Estimates, from a fitted model

For each compound: ML-estimated room-temperature thermal conductivity [W/(m K)]; ML-estimated bulk modulus [gigapascals]
Li5CsS3 = 2.51, 30.2
Ba0.82Sr0.18F2 = 3.13, 59
In2Ca3F12 = 2.47, 68
Yb2S3O12 = 3.60, 41.1
In2Cd3Ge3Sb2P6 = 2.70, 69
CoCs2S2 = 1.02, 21.4
NbEu3Li3Se3O13 = 1.96, 68
NiSb3 = 21.3, 88
IrNi2 = 64, 249
Ca1.004Co0.0393Mg0.9427Fe0.011Mn0.003C2O6 (R-3, #148) = 5.4, 99
SnAl4Se7 = 1.09, 29.2
CoNbSb = 10.4, 156
Na6Ti3PdO11 = 2.09, 89
Ti4.26Zr0.74Sn3 (P63/mcm) = 4.11, 107
Na0.4K0.6ZnF3 = 3.09, 69
ordered Cs0.75Li0.25HoS2 = 1.51, 46.9